ML-DFT (PBEsol) predicts that ZnPu2Se4 in Fd-3m has a phonon-limited resistivity at 300 K of 97 μΩ cm.
ML-r2SCAN+rVV10 gives As14Ge36Se50 glass (remark: a learned potential made the glass) a density of 4.56 g/cm³.